ML-r2SCAN meta-GGA predicts that monoclinic Mn5Sc2 (space group #5) has an interconnect figure of merit ρλ of 44 ×10⁻¹⁶ Ω m².
ML-r2SCAN meta-GGA predicts that tetragonal Mg14Fe3Ge2BiSb2 (space group #139) has an interconnect figure of merit ρλ of 62 ×10⁻¹⁶ Ω m².
ML-r2SCAN meta-GGA predicts that monoclinic Ga2Zn5O4 (space group #12) has an interconnect figure of merit ρλ of 44 ×10⁻¹⁶ Ω m².
ML-r2SCAN meta-GGA gives orthorhombic TiAsO (space group #71) an interconnect figure of merit ρλ of 38 ×10⁻¹⁶ Ω m².
ML-r2SCAN meta-GGA predicts that GdPdAl (space group Pnma) has an interconnect figure of merit ρλ of 23 ×10⁻¹⁶ Ω m².
ML-r2SCAN meta-GGA gives monoclinic Ni2FeHf (space group #8) an interconnect figure of merit ρλ of 16 ×10⁻¹⁶ Ω m².
ML-r2SCAN+rVV10 gives Ba3SrZnCd3As4 (space group P4/nmm) an interconnect figure of merit ρλ of 79 ×10⁻¹⁶ Ω m².
ML-r2SCAN meta-GGA predicts that orthorhombic V2NbSi (space group #63) has an interconnect figure of merit ρλ of 15 ×10⁻¹⁶ Ω m².
ML-r2SCAN meta-GGA gives orthorhombic Cu2SbTeSe2 (space group #44) an interconnect figure of merit ρλ of 29 ×10⁻¹⁶ Ω m².
ML-r2SCAN meta-GGA predicts that monoclinic AuPt3In4Sr3Ba9 (space group #12) has an interconnect figure of merit ρλ of 54 ×10⁻¹⁶ Ω m².
ML-r2SCAN meta-GGA predicts that monoclinic NiZr3Sb3 (space group #12) has an interconnect figure of merit ρλ of 32 ×10⁻¹⁶ Ω m².
ML-r2SCAN meta-GGA predicts that tetragonal Mg3O2 (space group #139) has an interconnect figure of merit ρλ of 31 ×10⁻¹⁶ Ω m².
ML-r2SCAN meta-GGA predicts that rhombohedral Rh15Ga5Mg2Hf9 (space group #160) has an interconnect figure of merit ρλ of 21 ×10⁻¹⁶ Ω m².
ML-r2SCAN meta-GGA predicts that tetragonal Y5Ge4Zn (space group #123) has an interconnect figure of merit ρλ of 28 ×10⁻¹⁶ Ω m².
ML-r2SCAN+rVV10 gives VSb3Se8 (space group R-3m) an interconnect figure of merit ρλ of 62 ×10⁻¹⁶ Ω m².
ML-r2SCAN meta-GGA predicts that orthorhombic VScB4 (space group #71) has an interconnect figure of merit ρλ of 24 ×10⁻¹⁶ Ω m².